{"compound": "Sc2CrVO6", "space_group": "R3", "method": "ML-hybrid DFT (HSE06)", "electronic permittivity": 4.57}